formula  symmetry  functional  result
Ba2Ca4Ag3Sn5Ir2  P42/mnm  ML-r2SCAN meta-GGA  ωp 2.40 eV
Ba2Cu2Ga  C2/c  ML-r2SCAN meta-GGA  ωp 2.45 eV
Sc9Bi5O5  P4/n  ML-r²SCAN+rVV10, from the Fermi surface  mean plasma energy ħω_p 2.36 eV
CuSbAs2  Pmn2_1  ML-r2SCAN meta-GGA  ωp 1.52 eV